Estimated by a model fitted to DFT

surrogate hybrid DFT (HSE06) gives carbon-site lithium paired with carbon-site phosphorus in 4H-SiC a pairing energy ((Li_{C}-P_{C})^{+} formed from Li_{C}^{0} + P_{C}^{+}, > 0 is attractive) of 0.4 eV. ML-predicted hybrid DFT (HSE06) gives hafnium-site beryllium paired with oxygen-site silicon in HfO2 (Pca2_1) a pairing energy ((Be_{Hf}-Si_{O})^{2+} formed from Be_{Hf}^{2-} + Si_{O}^{4+}, > 0 is attractive) of 4.51 eV. estimated hybrid DFT (HSE06) gives gallium-site sodium paired with gallium-site nickel in GaN a pairing energy ((Na_{Ga}-Ni_{Ga})^{2-} formed from Na_{Ga}^{-} + Ni_{Ga}^{-}, > 0 is attractive) of 0.22 eV. ML-predicted hybrid DFT (HSE06) gives aluminum-site iron paired with a native oxygen interstitial in alpha-Al2O3 (R-3c) a pairing energy ((Fe_{Al}-O_{i})^{3-} formed from Fe_{Al}^{-} + O_{i}^{2-}, > 0 is attractive) of -0.06 eV. estimated hybrid DFT (HSE06) gives substitutional silver paired with substitutional magnesium in Si a pairing energy ((Ag_{Si}-Mg_{Si})^{-} formed from Ag_{Si}^{0} + Mg_{Si}^{-}, > 0 is attractive) of 1.93 eV.